Crystal & Functional & Remark & CBO (BaZr₀.₅Sn₀.₅O₃ − Sr₀.₅Pb₀.₅SnO₃) [eV] \\
\hline
Sr₀.₅Pb₀.₅SnO₃/BaZr₀.₅Sn₀.₅O₃ heterostructure on a (001) SrZr₀.₅Sn₀.₅O₃ substrate & an ML model of a dielectric-dependent hybrid+SOC & this method failed a lab check & 2.6 \\